Estimates for ideal, clean interfaces

Crystal  Functional  Remark  Work of separation [J m⁻²]
AgCuS(001) covered by V<sub>2</sub>GaC(0001)  ML-r2SCAN+rVV10  this method failed a lab check: work of separation  3.37
Fm-3m CaO(100) on Pmc21 AlGaN2(100) [wurtzite (11-20)]  ML-r2SCAN+rVV10  -  1.06